Machine-learning estimates, not calculations

| Crystal | Symmetry | Case | Functional | Remark | Result |
|---|---|---|---|---|---|
| α-quartz SiO2 | P3221 | Sn on Si's site next to interstitial Be | ML-predicted hybrid DFT (HSE06) | shallow levels aren't counted | (1-/2-) CTL above the VBM 7.69 eV |
| alpha-quartz GeO2 | P3121 | C on O's site next to Sc on Ge's site | ML-estimated hybrid DFT (HSE06) | shallow levels aren't counted | (2+/1+) CTL above the VBM 2.1 eV |
| diamond cubic Si | - | defect pair of a substitutional Ag dopant and a substitutional P dopant (Ag(Si)–P(Si)) | surrogate hybrid DFT (HSE06) | shallow levels aren't counted | acceptor ionization energy (0/1-) 0.85 eV |
| cubic Sc2O3 | Ia-3, no. 206 | defect pair of Be at the Sc position and F at the O position (Be(Sc)–F(O)) | ML-hybrid DFT (HSE06) | shallow levels aren't counted | (2+/1+) CTL above the VBM 0.6 eV |
| wurtzite ZnO | P63mc | Fe on Zn's site next to a vacancy of O | ML-hybrid DFT (HSE06) | shallow levels aren't counted | (2+/0) CTL above the VBM 1.71 eV |
| m-HfO2 | - | defect pair of P at the O position and a F interstitial defect (P(O)–F(i)) | ML-predicted hybrid DFT (HSE06) | shallow levels aren't counted | (2+/0) CTL above the VBM 2.65 eV |
| zinc-blende GaAs | F-43m | Si on As's site next to Sr on Ga's site | ML-predicted hybrid DFT (HSE06) | shallow levels aren't counted | (1+/0) CTL above the VBM 0.08 eV |
| bixbyite Y2O3 | - | defect pair of Sb at the Y position and Si at the Y position (Sb(Y)–Si(Y)) | ML-predicted hybrid DFT (HSE06) | shallow levels aren't counted | (1-/3-) CTL above the VBM 4.92 eV |